A fitted model's guesses for real and hypothetical materials

ML-HSE06 + spin-orbit coupling predicts that the interface of In₀.₉₃₇₅Ga₀.₀₆₂₅As₀.₇₅P₀.₂₅ with MgS₀.₃₁₂₅Se₀.₅₆₂₅Te₀.₁₂₅, (110) orientation, at the in-plane lattice constant of InP (remark: this method failed a lab check) has a hole barrier from In₀.₉₃₇₅Ga₀.₀₆₂₅As₀.₇₅P₀.₂₅ into MgS₀.₃₁₂₅Se₀.₅₆₂₅Te₀.₁₂₅ of 1.50 eV.
ML-HSE06 + spin-orbit coupling gives the interface of gallium arsenide with AlₓGa₁₋ₓAs (x = 0.5625), (001) orientation, at the in-plane lattice constant of AlAs (remark: this method failed a lab check) a hole barrier from GaAs into Al₀.₅₆₂₅Ga₀.₄₃₇₅As of 0.34 eV.
ML-HSE06 + spin-orbit coupling gives the interface of InₓGa₁₋ₓAs (x = 0.5) with aluminum antimonide, (001) orientation, at the in-plane lattice constant of InP (remark: this method failed a lab check) a hole barrier from In₀.₅Ga₀.₅As into AlSb of -0.43 eV.
ML-HSE06 + spin-orbit coupling predicts that the interface of InₓGa₁₋ₓSb (x = 0.0625) with AlₓGa₁₋ₓSb (x = 0.8125), (001) orientation, at the in-plane lattice constant of GaSb (remark: this method failed a lab check) has a hole barrier from In₀.₀₆₂₅Ga₀.₉₃₇₅Sb into Al₀.₈₁₂₅Ga₀.₁₈₇₅Sb of 0.38 eV.
ML-HSE06 + spin-orbit coupling predicts that the interface of InₓGa₁₋ₓAs (x = 0.1875) with zinc selenide, (001) orientation, at the in-plane lattice constant of GaAs (remark: this method failed a lab check) has a hole barrier from In₀.₁₈₇₅Ga₀.₈₁₂₅As into ZnSe of 0.98 eV.
ML-HSE06 + spin-orbit coupling gives the interface of Si₁₋ₓGeₓ (x = 0.46875) with Si₁₋ₓGeₓ (x = 0.125), (001) orientation, at the in-plane lattice constant of Si (remark: this method failed a lab check) a hole barrier from Si₀.₅₃₁₂₅Ge₀.₄₆₈₇₅ into Si₀.₈₇₅Ge₀.₁₂₅ of 0.36 eV.
ML-HSE06 + spin-orbit coupling predicts that the interface of InₓAl₁₋ₓP (x = 0.5) with AlₓGa₁₋ₓAs (x = 0.0625), (001) orientation, at the in-plane lattice constant of GaAs (remark: this method failed a lab check) has a hole barrier from In₀.₅Al₀.₅P into Al₀.₀₆₂₅Ga₀.₉₃₇₅As of -0.73 eV.
ML-HSE06 + spin-orbit coupling gives the interface of AlₓGa₁₋ₓSb (x = 0.3125) with In₀.₆₈₇₅Al₀.₃₁₂₅As₀.₈₇₅P₀.₁₂₅, (110) orientation, at the in-plane lattice constant of InP (remark: this method failed a lab check) a hole barrier from Al₀.₃₁₂₅Ga₀.₆₈₇₅Sb into In₀.₆₈₇₅Al₀.₃₁₂₅As₀.₈₇₅P₀.₁₂₅ of 0.95 eV.
ML-HSE06 + spin-orbit coupling gives the interface of ZnₓCd₁₋ₓSe (x = 0.375) with GaAs₀.₃₁₂₅P₀.₄₃₇₅Sb₀.₂₅, (001) orientation, at the in-plane lattice constant of GaSb (remark: this method failed a lab check) a hole barrier from Zn₀.₃₇₅Cd₀.₆₂₅Se into GaAs₀.₃₁₂₅P₀.₄₃₇₅Sb₀.₂₅ of -1.07 eV.
ML-HSE06 + spin-orbit coupling predicts that the interface of AlAs₀.₁₂₅P₀.₃₇₅Sb₀.₅ with InₓGa₁₋ₓP (x = 0.6875), (110) orientation, at the in-plane lattice constant of InP (remark: this method failed a lab check) has a hole barrier from AlAs₀.₁₂₅P₀.₃₇₅Sb₀.₅ into In₀.₆₈₇₅Ga₀.₃₁₂₅P of 0.26 eV.
ML-HSE06 + spin-orbit coupling gives the interface of aluminum arsenide with Si₀.₆₈₇₅Ge₀.₁₈₇₅Sn₀.₁₂₅, (110) orientation, at the in-plane lattice constant of Ge (remark: this method failed a lab check) a hole barrier from AlAs into Si₀.₆₈₇₅Ge₀.₁₈₇₅Sn₀.₁₂₅ of -0.84 eV.
ML-HSE06 + spin-orbit coupling gives the interface of In₀.₃₁₂₅Ga₀.₆₈₇₅As₀.₂₅Sb₀.₇₅ with In₀.₉₃₇₅Al₀.₀₆₂₅As₀.₃₁₂₅P₀.₆₈₇₅, (110) orientation, at the in-plane lattice constant of AlAs₀.₅₆₂₅Sb₀.₄₃₇₅ (remark: this method failed a lab check) a hole barrier from In₀.₃₁₂₅Ga₀.₆₈₇₅As₀.₂₅Sb₀.₇₅ into In₀.₉₃₇₅Al₀.₀₆₂₅As₀.₃₁₂₅P₀.₆₈₇₅ of 1.07 eV.